Surrogate-model predictions

[surrogate r2SCAN+rVV10] MnPd (110)/Ta (100) stack: work of separation (WoS) = 3.78 J/m^2
[surrogate r2SCAN+rVV10] HfSi2 (010)/LaMg3 (110) stack: work of separation (WoS) = 2.46 J/m^2